Approximate values from a learned model (not first-principles results)

| Crystal | Functional | Remark | E_form [eV per atom] |
|---|---|---|---|
| a-Ta₀.₃₅Fe₀.₃Ti₀.₂₂Sc₀.₁₃ | ML-r²SCAN | a learned potential made the glass | 0.1 |